Crystal; Theory; Mass density ρ_m [g/cm^3]
amorphous Ti-Si-Al-O (cation ratio Ti:Si:Al = 37:34:29); an ML model of a learned potential; 2.97
amorphous Al-Ta-Si-O (cation ratio Al:Ta:Si = 47:32:21); an ML model of a learned potential; 4.35
amorphous germanium-antimony-tellurium-selenium (17 at.% Ge, 7 at.% Sb, 65 at.% Te and 11 at.% Se); an ML model of a learned potential; 5.35
amorphous silicon titanium oxide (Ti/(Si+Ti) = 0.13); an ML model of a learned potential; 2.26
amorphous Sb16Ge10S74; an ML model of a learned potential; 3.01
amorphous germanium-arsenic-antimony-sulfur (10 at.% Ge, 33 at.% As, 30 at.% Sb and 27 at.% S); an ML model of a learned potential; 4.65
amorphous Ge22Se78; an ML model of a learned potential; 3.93
amorphous (Si0.78Ti0.22)O2; an ML model of a learned potential; 2.39
amorphous Ge37As13Si14Se36; an ML model of a learned potential; 4.29
amorphous Al-Ta-Sr-O (cation ratio Al:Ta:Sr = 57:36:7); an ML model of a learned potential; 5.12
amorphous Si72Sr18Ti10 oxynitride with 14% N; an ML model of a learned potential; 2.89
amorphous germanium-silicon-tellurium-sulfur (53 at.% Ge, 14 at.% Si, 27 at.% Te and 6 at.% S); an ML model of a learned potential; 4.66